monoclinic CaPt2Al3 (space group C2/m, #12) / ML-r2SCAN / predicted band gap: 0.00 eV